Estimates, from a fitted model

Table. ML-estimated highest phonon frequency [cm⁻¹].
Sr3MgGeSO9, 1052
Mg2SiSe4, 449
cubic Li6Fe2SC4O16 (space group Fd-3, cubic), 1642
cubic In3SbAs2 (space group F-43m, cubic), 215
Ca0.99Lu0.01Si2, 443
SrHg3CO6, 1364
Sr4La2N, 279
TlSF5, 754
NaCo3SbAs2, 311
cubic AgCr2O4 (space group Fd-3m, cubic), 671
CaGePd, 226
Sr3WS5, 417
cubic Ho2Ru2S7 (space group Fd-3m, cubic), 401
Sm2MnNiS6, 357
Sr3S4, 359
SnHg2S4, 360